# Output of a DFT surrogate for real and hypothetical materials (not first-principles results)

| compound | space group | case | method | result |
|---|---|---|---|---|
| Zr6FeNi | Amm2 | (017) face | ML-RPBE | adsorption energy of H by RPBE -0.99 eV |
| Rh2CuPt | I4/mmm | (112) face | an ML model of the study of adsorption in HSE06+D4 (starting from r2SCAN's structures) | adsorption energy of H by HSE06+D4 -0.79 eV |
| Ti2IrP3 | P63/mmc | (20-23) face | ML-RPBE | adsorption energy of C by RPBE 2.36 eV |
| Pd6Te | R-3m | (11-23) face | an ML model of the study of adsorption in HSE06+D4 (starting from r2SCAN's structures) | adsorption energy of CO by HSE06+D4 -2.17 eV |
| CaHf(BO3)2 | R-3 | (01-12) face | an ML model of the study of adsorption in HSE06 (starting from r2SCAN's structures) | adsorption energy of CO by HSE06 -0.09 eV |
| Er12Re5C15 | P-62m | (11-20) face | an ML model of the study of adsorption in HSE06+D4 (starting from r2SCAN's structures) | adsorption energy of N by HSE06+D4 -1.81 eV |
| In2SnTe | I-42d | (110) face | ML-r2SCAN meta-GGA | adsorption energy of H2O by r2SCAN -0.53 eV |
| Ni3CoBi8 | P63/mmc | (20-21) face | an ML model of the study of adsorption in HSE06+D4 (starting from r2SCAN's structures) | adsorption energy of Cl by HSE06+D4 -0.94 eV |
| YNiAuC7N9 | P-1 | (2-12) face | an ML model of the study of adsorption in HSE06 (starting from r2SCAN+rVV10's structures) | adsorption energy of CO by HSE06 -0.31 eV |
| Ni3Sn | Pm-3m | (111) face | ML-r2SCAN meta-GGA | adsorption energy of CO by r2SCAN -2.13 eV |
| Ag5Au3Te | P4/nmm | (111) surface | an ML model of the study of adsorption in HSE06 (starting from r2SCAN's structures) | adsorption energy of CO by HSE06 -0.34 eV |
| BaGeN2 | Cmce | (010) surface | ML-RPBE | adsorption energy of CO by RPBE -0.57 eV |